Approximate values: calculated results with some random noise added.

Our approximate HSE estimate of the charge-state transition level (3−/5−) under the CBM for a nitrogen–titanium defect pair (N(O)–Ti(Hf)) in o-hafnium oxide (Pca21) is about 0.1 eV.
Note that the approximate HSE charge-state transition level (0/2−) under the CBM for a fluorine–titanium defect pair (F(O)–Ti(Al)) in α-alumina is 0.2 eV.
When an indium–titanium defect pair (In(Hf)–Ti(Hf)) in monoclinic hafnium oxide is treated with approximate HSE, the charge-state transition level (−/2−) under the CBM is about 1.7 eV.
Our approximate HSE estimate of the charge-state transition level (0/−) under the CBM for a hafnium–magnesium defect pair (Hf(Al)–Mg(Al)) in alpha-alumina (R-3c) is about 0.81 eV.
Result for a gallium–vacancy defect pair (Ga(Sn)–V(O)) in rutile tin dioxide (P42/mnm) (remark: at or just beyond a band edge in HSE06), approximate PBE0 level, charge-state transition level (+/0) under the CBM: 0.18 eV.
In approximate HSE, the charge-state transition level (+/0) under the CBM associated with a manganese–vacancy defect pair (Mn(Ga)–V(N)) in wurtzite gallium nitride is about 2.13 eV.
Checked the approximate HSE charge-state transition level (2−/3−) under the CBM for a fluorine–vacancy defect pair (F(O)–V(N)) in sinoite (disilicon dinitride oxide) (remark: F_O–v_N can rearrange into a lower defect; at or just beyond a band edge in HSE06) and got -0.7 eV.
The approximate HSE value of the charge-state transition level (+/−) under the CBM for a tin–copper defect pair (Sn(Si)–Cu(i)) in alpha-quartz silica (remark: the host may rearrange around Sn_Si–Cu_i(-1)) is 3.06 eV.
For the charge-state transition level (2+/+) under the CBM of a fluorine–vacancy defect pair (F(O)–V(O)) in monoclinic hafnium oxide, approximate HSE yields 1.73 eV.
Entry for a vacancy of O next to a vacancy of Ti in tetragonal SrTiO3 (I4/mcm) (remark: sensitive to the host's soft mode; the perfect host can distort, which the reference lacks; the host may rearrange around v_O–v_Ti(+1)): approximate HSE charge-state transition level (+/2−) under the CBM = 1.83 eV.
Based on approximate HSE, the charge-state transition level (0/2−) under the CBM for a fluorine–nitrogen defect pair (F(O)–N(O)) in alpha-quartz germanium dioxide (remark: F_O–N_O(0) has rearranged away from the named sites; at or just beyond a band edge in HSE06) is estimated at -0.22 eV.
Approximate HSE puts the charge-state transition level (0/2−) under the CBM for Be on Al's site next to Ge on Al's site in wurtzite AlN (P63mc) at about -0.01 eV.
Approximate HSE puts the charge-state transition level (0/−) under the CBM for a lithium–silicon defect pair (Li(Ga)–Si(Ga)) in wurtzite gallium nitride (P63mc) at 2.22 eV.
Question: For a magnesium–hydrogen defect pair (Mg(Ti)–H(i)) in rutile (titanium dioxide) (remark: sensitive to the host's soft mode; the host may rearrange around Mg_Ti–H_i(+1)), what is the charge-state transition level (+/−) under the CBM in approximate HSE? Answer: 2.2 eV.
The approximate HSE functional places the charge-state transition level (+/0) under the CBM for a magnesium–zinc defect pair (Mg(Ga)–Zn(Ga)) in β-gallium oxide (remark: the host may rearrange around Mg_Ga–Zn_Ga(+1)) at about 3.1 eV.
